Machine-learning estimates, not calculations

| Formula | Functional | Remark | Work of separation [J/m²] |
|---|---|---|---|
| film of Ta$_{3}$AlC$_{2}$(0001) (P6$_{3}$/mmc) on La(0001) (P6$_{3}$/mmc) | ML-r²SCAN+rVV10 | - | 3.09 |
| film of Ti$_{5}$Si$_{3}$(10-10) (P6$_{3}$/mcm) on Ba$_{2}$OTe(001) (P4/nmm) | ML-r²SCAN+rVV10 | this method failed a lab check: work of separation | 0.93 |
| film of MgO(100) (Fm-3m) on HgCdO$_{2}$(11-1) (C2/m) | ML-r²SCAN+rVV10 | - | 0.88 |
| Cd(0001) on YF3(111) (β-YF3 structure) | ML-r²SCAN+rVV10 | this method failed a lab check: a work of adhesion's change between two substrates | 0.37 |